Machine-learning estimates, not calculations

rock-salt MgO, complex of one Be atom in an interstitial position and one Cu atom in place of a host Mg atom at nearest-neighbour separation / ML-predicted HSE06 / pair binding energy at total charge -1 1.08 eV
baddeleyite-type hafnium oxide, copper in an interstitial position next to vanadium in an interstitial position / ML-estimated HSE (remark: shallow levels aren't counted) / (+5/+4) defect level above the top of the valence band 1.6 eV